compound & method & remark & density ρ [g/cm^3] \\
\hline
FeCoSiB metallic glass (atomic ratio Fe:Co:Si:B = 72:18:5:5) & ML-DFT (r2SCAN) & a learned potential made the glass & 7.6 \\
a-Ta–Ti–Te–Nb–O (18.8 at.% Ta, 4.8 at.% Ti, 4.2 at.% Te, 2.1 at.% Nb and 70.1 at.% O) & ML-r2SCAN+rVV10 & a learned potential made the glass & 6.6 \\
CoZr metallic glass (atomic ratio Co:Zr = 58:42) & ML-DFT (r2SCAN) & a learned potential made the glass & 7.7 \\
a-Zr–Ti–Si–O (21.3 at.% Zr, 10 at.% Ti, 2 at.% Si and 66.7 at.% O) & ML-r2SCAN+rVV10 & a learned potential made the glass & 4.9 \\
a-TeSe (atomic ratio Te:Se = 88:12) & ML-r2SCAN+rVV10 & a learned potential made the glass & 5.6 \\
a-GeSbTeSe (atomic ratio Ge:Sb:Te:Se = 33:18:21:28) & ML-r2SCAN+rVV10 & a learned potential made the glass & 5.3 \\
a-Te–Zr–Si–O (15 at.% Te, 14.3 at.% Zr, 4 at.% Si and 66.7 at.% O) & ML-r2SCAN+rVV10 & a learned potential made the glass & 5.0 \\
amorphous Fe56Si44 oxide & ML-r2SCAN+rVV10 & a learned potential made the glass & 3.5 \\